Estimated by a model fitted to DFT

hexagonal CdSe(11-20) with a TbMg(110) overlayer was studied in surrogate r2SCAN+rVV10 (remark: this method failed a lab check: work of separation), where its separation work equals 1.54 J/m2.
Fd-3m LaRh2(110) on Cmce BaSiN2(010) was studied in surrogate r2SCAN+rVV10 (remark: this method failed a lab check: work of separation), where its separation work equals 1.4 J/m2.